Q: What does ML-DFT (r2SCAN) give for the (110) facet of monoclinic Rb4V2O7 (space group C2/m) (from the bulk band edges)?
A: The ionization energy is 5.1 eV.

Q: What does ML-DFT (r2SCAN) give for the (100) surface of MgSeO4 (space group Cmce) (from the bulk band edges)?
A: The ionization energy is 9.2 eV.

Task: estimate the ML-r2SCAN+U result for the (001) facet of monoclinic CoVO4 (space group C2/m) (from the bulk band edges).
Answer: ionization energy 7.5 eV

Q: What does ML-hybrid DFT (HSE06) give for the (310) facet of orthorhombic Bi2PuO5 (space group Cmc2_1) (from the bulk band edges)?
A: The ionization energy is 6.3 eV.

Q: What does ML-hybrid DFT (HSE06) give for the (10-2) facet of monoclinic BiB3S6 (space group P2_1/m) (from the bulk band edges)?
A: The ionization energy is 6.1 eV.

Task: estimate the ML-hybrid DFT (HSE06) result for the (100) facet of tetragonal Sr2NiSi2O7 (space group P-42_1m) (from the bulk band edges).
Answer: ionization energy 7.2 eV

Task: estimate the ML-hybrid DFT (HSE06) result for the (010) surface of Zn3TiO5 (space group Pc) (from the bulk band edges).
Answer: ionization energy 7.3 eV

Q: What does ML-DFT (r2SCAN) give for the (210) surface of La2CuCoO6 (space group P21/c) (from the bulk band edges)?
A: The ionization energy is 5.7 eV.

Q: What does ML-r2SCAN+U give for the (201) facet of monoclinic Ba5MnO6 (space group C2/m) (from the bulk band edges)?
A: The ionization energy is 2.5 eV.

Task: estimate the ML-DFT (r2SCAN) result for the (101) facet of tetragonal PtSe2 (space group P4_12_12) (from the bulk band edges).
Answer: ionization energy 5.6 eV

Task: estimate the ML-hybrid DFT (HSE06) result for the (210) facet of tetragonal Na2CdTiO4 (space group I-4) (from the bulk band edges).
Answer: ionization energy 6.5 eV

Task: estimate the ML-DFT (r2SCAN) result for the (010) facet of orthorhombic KLa3O5 (space group Pna2_1) (from the bulk band edges).
Answer: ionization energy 4.0 eV

Q: What does ML-DFT (r2SCAN) give for the (100) facet of triclinic La4Sc2Ti3Si2O19 (space group P-1) (from the bulk band edges)?
A: The ionization energy is 6.5 eV.

Q: What does ML-hybrid DFT (HSE06) give for the (001) facet of tetragonal CrAs3O8 (space group P-4m2) (from the bulk band edges)?
A: The ionization energy is 7.7 eV.

Q: What does ML-hybrid DFT (HSE06) give for the (010) facet of orthorhombic CaZnSnS4 (space group Fdd2) (from the bulk band edges)?
A: The ionization energy is 7.0 eV.

Task: estimate the ML-DFT (r2SCAN) result for the (31-2) facet of monoclinic MgSr4O5 (space group C2/m) (from the bulk band edges).
Answer: ionization energy 3.9 eV

Task: estimate the ML-hybrid DFT (HSE06) result for the (100) facet of monoclinic Na2HfS3 (space group C2/m) (from the bulk band edges).
Answer: ionization energy 5.4 eV

Q: What does ML-r2SCAN+rVV10 give for the (110) surface of Cu2BeGeS4 (space group I-42m) (from the bulk band edges)?
A: The ionization energy is 5.6 eV.

Task: estimate the ML-hybrid DFT (HSE06) result for the (100) surface of NaBeN (space group P213) (from the bulk band edges).
Answer: ionization energy 3.4 eV

Task: estimate the ML-r2SCAN+rVV10 result for the (30-1) facet of monoclinic ordered Mg0.5Hg0.5Te0.25S0.75 (space group C2) (from the bulk band edges).
Answer: ionization energy 6.1 eV

Task: estimate the ML-DFT (r2SCAN) result for the (110) facet of tetragonal AlRuSbO6 (space group P4_2nm) (from the bulk band edges).
Answer: ionization energy 6.8 eV

Task: estimate the ML-hybrid DFT (HSE06) result for the (011) facet of monoclinic CsBi5O8 (space group P2_1/c) (from the bulk band edges).
Answer: ionization energy 5.2 eV

Q: What does ML-hybrid DFT (HSE06) give for the (103) facet of tetragonal ScOF (space group P4/nmm) (from the bulk band edges)?
A: The ionization energy is 7.6 eV.

Task: estimate the ML-hybrid DFT (HSE06) result for the (10-12) facet of trigonal CsLiPtCl6 (space group P312) (from the bulk band edges).
Answer: ionization energy 8.1 eV

Task: estimate the ML-r2SCAN+rVV10 result for the (001) facet of tetragonal CsGa5Te8 (space group I-4m2) (from the bulk band edges).
Answer: ionization energy 2.7 eV

Q: What does ML-r2SCAN+rVV10 give for the (001) facet of orthorhombic Rb2HfS3 (space group Pnma) (from the bulk band edges)?
A: The ionization energy is 4.7 eV.

Q: What does ML-hybrid DFT (HSE06) give for the (021) facet of orthorhombic Mg3Ta2O8 (space group Cmce) (from the bulk band edges)?
A: The ionization energy is 8.6 eV.

Task: estimate the ML-hybrid DFT (HSE06) result for the (001) facet of tetragonal Ga2SnTe (space group I-42d) (from the bulk band edges).
Answer: ionization energy 4.6 eV

Task: estimate the ML-hybrid DFT (HSE06) result for the (001) facet of orthorhombic TeO2 (space group Pmc2_1) (from the bulk band edges).
Answer: ionization energy 7.2 eV

Q: What does ML-hybrid DFT (HSE06) give for the (110) facet of monoclinic LiSbS2 (space group C2/m) (from the bulk band edges)?
A: The ionization energy is 4.9 eV.

Task: estimate the ML-DFT (r2SCAN) result for the (10-5) facet of monoclinic Ba3ErBi7O15 (space group Pm) (from the bulk band edges) (remark: 4f levels left out).
Answer: ionization energy 4.8 eV

Q: What does ML-DFT (r2SCAN) give for the (12-2) surface of Cu3Ta2O8 (space group P-1) (from the bulk band edges)?
A: The ionization energy is 6.6 eV.